Estimated by a model fitted to DFT

[ML-HSE] alpha-aluminum oxide in R-3c, No. 167, H–Nb defect pair (Hᵢ–Nb_Al): Eb for (Nb_Al-Hᵢ)′ formed from Nb_Al× + Hᵢ′ (energy cost of separating the pair) = 1.3 eV
[surrogate HSE] o-hafnia in Pca2₁, No. 29, Ta–Na defect pair (TaHf–NaHf): Eb for (Na_Hf-Ta_Hf)× formed from Na_Hf′ + Ta_Hf• (energy cost of separating the pair) = 0.47 eV
[ML-predicted HSE] zinc-blende gallium arsenide in F-43m, No. 216, C–Ba defect pair (CGa–BaGa): Eb for (Ba_Ga-C_Ga)•• formed from Ba_Ga• + C_Ga• (energy cost of separating the pair) = 0.8 eV
[ML-predicted HSE] wurtzite ZnO in P63mc, Ga on Zn's site next to interstitial Cu: Eb for (Ga_Zn-Cuᵢ)•• formed from Ga_Zn• + Cuᵢ• (energy cost of separating the pair) = -0.53 eV
[estimated HSE] diamond cubic silicon in Fd-3m, No. 227, Fe–Zn defect pair (Feᵢ–Zn_Si): Eb for (Zn_Si-Feᵢ)′ formed from Zn_Si′′ + Feᵢ• (energy cost of separating the pair) = 1.3 eV
[surrogate HSE] monoclinic IGZO in P2/m, No. 10, W–Mg defect pair (WGa–MgZn), chemically ordered alloy: Eb for (Mg_Zn-W_Ga)•• formed from Mg_Zn× + W_Ga•• (energy cost of separating the pair) = 0.01 eV
[surrogate HSE] monoclinic HZO in Pc, No. 7, vacancy–Sr defect pair (VHf–SrZr), chemically ordered alloy: Eb for EF at the CBM (energy cost of separating the pair) = -0.65 eV
[surrogate HSE] orthorhombic disilicon dinitride oxide in Cmc2₁, No. 36, vacancy–Mn defect pair (VSi–MnSi): Eb for (Mn_Si-Va_Si)′′′′ formed from Mn_Si′ + Va_Si′′′ (energy cost of separating the pair) = -0.39 eV
[ML-predicted HSE] zinc-blende gallium phosphide, Cl–Be defect pair (Clᵢ–Be_Ga): Eb for (Be_Ga-Clᵢ)× formed from Be_Ga′ + Clᵢ• (energy cost of separating the pair) = 1.04 eV
[estimated HSE] alpha-quartz SiO2 in P3221, C on O's site next to Zn on Si's site: Eb for (C_O-Zn_Si)• formed from C_O•• + Zn_Si′ (energy cost of separating the pair) = 6.56 eV
[estimated HSE] monoclinic zirconium dioxide in P2₁/c, No. 14, Sc–Ag defect pair (ScZr–AgZr): Eb for (Ag_Zr-Sc_Zr)′ formed from Ag_Zr× + Sc_Zr′ (energy cost of separating the pair) = 0.48 eV
[ML-predicted HSE] 3C-silicon carbide, Na–Be defect pair (NaC–BeSi): Eb for (Be_Si-Na_C)• formed from Be_Si′ + Na_C•• (energy cost of separating the pair) = 3.87 eV
[ML-estimated HSE] wurtzite gallium nitride, Cl–As defect pair (Clᵢ–As_N): Eb for (As_N-Clᵢ)• formed from As_N× + Clᵢ• (energy cost of separating the pair) = 0.29 eV
[surrogate HSE] B1 magnesium oxide, F–Sn defect pair (Fᵢ–Sn_Mg): Eb for (Sn_Mg-Fᵢ)•• formed from Sn_Mg•• + Fᵢ× (energy cost of separating the pair) = -0.01 eV
[ML-predicted HSE] beta-gallium(III) oxide in C2/m, No. 12, C–B defect pair (CGa–BGa): Eb for (B_Ga-C_Ga)•• formed from B_Ga• + C_Ga• (energy cost of separating the pair) = 0.7 eV
[ML-HSE] rutile germania, H–Be defect pair (Hᵢ–Be_Ge): Eb for neutral defects (energy cost of separating the pair) = 4.11 eV